Rough figures, taken from calculations and perturbed at random

At the approximate hybrid DFT (HSE06) level, a defect pair of an oxygen vacancy defect and a silicon dopant on a hafnium site in monoclinic hafnium oxide shows a binding energy E$_{b}$ (energy released on pairing) for neutral pair from neutral constituents of 0.81 eV.